ML-r2SCAN+U shifted to the HSE06 gap predicts that AlKOH3 (space group Pnma, no. 62) has a birefringence at 589 nm of 0.082. ML-r2SCAN shifted to the HSE06 gap gives the cesium silver aluminum bromide Cs2AgAl3Br12 (space group R-3m, no. 166) a birefringence at 589 nm of 0.0082. ML-r2SCAN shifted to the HSE06 gap predicts that the potassium lithium thorium oxide KLiThO3 (space group Cmcm, no. 63) has a birefringence at 589 nm of 0.078. ML-r2SCAN shifted to the HSE06 gap predicts that the potassium yttrium oxide KYO2 (space group R-3m, no. 166) has a birefringence at 589 nm of 0.077. ML-r2SCAN+U shifted to the HSE06 gap gives RaFe2Se4O12 (space group P2/c, no. 13) a birefringence at 589 nm of 0.103. ML-r2SCAN+U shifted to the HSE06 gap gives the bismuth oxide Bi9O17 (space group P1, no. 1) a birefringence at 589 nm of 0.229. ML-r2SCAN shifted to the HSE06 gap gives the potassium lithium copper phosphide KLiCuP (space group P2_1/m, no. 11) a birefringence at 589 nm of 1.28. ML-r2SCAN+rVV10 shifted to the HSE06 gap predicts that Al2Mg2Se3S2 (space group P-3m1, no. 164) has a birefringence at 589 nm of 0.039. ML-r2SCAN+rVV10 shifted to the HSE06 gap gives the cesium rubidium hafnium sulfide CsRbHfS3 (space group C2/c, no. 15) a birefringence at 589 nm of 0.180. ML-r2SCAN shifted to the HSE06 gap predicts that KAlS2O8 (space group P-3m1, no. 164) has a birefringence at 589 nm of 0.0074. ML-r2SCAN shifted to the HSE06 gap predicts that the tin niobium fluoride SnNbF7 (space group Pm, no. 6) has a birefringence at 589 nm of 0.044. ML-r2SCAN shifted to the HSE06 gap predicts that the lithium magnesium zirconium sulfide Li2MgZrS4 (space group I-4m2, no. 119) has a birefringence at 589 nm of 0.227. ML-r2SCAN shifted to the HSE06 gap predicts that NaYbP2O7 (space group P21/c) has a birefringence at 589 nm of 0.0170. ML-r2SCAN+rVV10 shifted to the HSE06 gap gives the lithium chloride LiCl5 (space group Cm, no. 8) a birefringence at 589 nm of 0.87. ML-r2SCAN shifted to the HSE06 gap gives BiCd3GaO6 (space group R3m) a birefringence at 589 nm of 0.071. ML-r2SCAN+rVV10 shifted to the HSE06 gap predicts that the lithium thallium iridium bromide LiTl2IrBr6 (space group P-3m1, no. 164) has a birefringence at 589 nm of 0.033. ML-r2SCAN+rVV10 shifted to the HSE06 gap predicts that ZnMgCa3Ba15Sb16 (space group P-1, no. 2) has a birefringence at 589 nm of 0.53. ML-r2SCAN+rVV10 shifted to the HSE06 gap predicts that the potassium sodium tin antimonide KNa4SnSb3 (space group P2_1/c, no. 14) has a birefringence at 589 nm of 0.48. ML-r2SCAN+U shifted to the HSE06 gap predicts that Fe3InTl2Mg3O12 (space group Pm, no. 6) has a birefringence at 589 nm of 0.082. ML-r2SCAN+U+rVV10 shifted to the HSE06 gap predicts that the lithium potassium titanium chloride LiK2TiCl6 (space group P2/m, no. 10) has a birefringence at 589 nm of 0.0215. ML-r2SCAN+rVV10 shifted to the HSE06 gap predicts that C4H12B2PdS2 (space group P2_1/c, no. 14) has a birefringence at 589 nm of 0.27. ML-r2SCAN+rVV10 shifted to the HSE06 gap predicts that Rb2GeOSe2 (space group C2/m) has a birefringence at 589 nm of 0.27. ML-r2SCAN shifted to the HSE06 gap gives Cu3Sc3Ho2Ba4O14 (space group C222, no. 21) a birefringence at 589 nm of 0.231. ML-r2SCAN+U shifted to the HSE06 gap gives Nb2MnO2F6 (space group Cmc2_1, no. 36) a birefringence at 589 nm of 0.62.